Surrogate-model predictions

At the surrogate r2SCAN level, Mo migration by the interstitial mechanism in BeO (P63mc) (wurtzite, charge +1) shows a migration barrier of 1.59 eV.